Machine-learning estimates, not calculations

Fm-3m NaF(100) on R3m KBrO3(11-20) | ML-r2SCAN+rVV10 | separation work 0.34 J m⁻²
I4/mmm Pt2Si(100) on P21/c NdS2(100) | ML-r2SCAN+rVV10 (remark: this method failed a lab check: work of separation) | separation work 1.34 J m⁻²
film of orthorhombic Co₂Si(001) on orthorhombic ZrSi₂(010) | ML-r2SCAN+rVV10 | separation work 4.56 J m⁻²
film of InSe(0001) [P-6m2] on orthorhombic Pb₃O₄(100) | ML-r2SCAN+rVV10 | separation work 0.25 J m⁻²
film of tetragonal MnPt(001) on rhombohedral NaRhO₂(10-14) | ML-r2SCAN+rVV10 (remark: this method failed a lab check: work of separation) | separation work 2.78 J m⁻²
film of cubic YMg(100) on rhombohedral TlBiS₂(01-12) | ML-r2SCAN+rVV10 (remark: this method failed a lab check: work of separation) | separation work 3.12 J m⁻²
P63/mmc Cr2AlC(10-10) on I4/mmm Pt2Si(112) | ML-r2SCAN+rVV10 | separation work 2.19 J m⁻²
film of cubic CuAu₃(100) on orthorhombic Ba₅Sb₄(100) | ML-r2SCAN+rVV10 (remark: this method failed a lab check: work of separation) | separation work 1.96 J m⁻²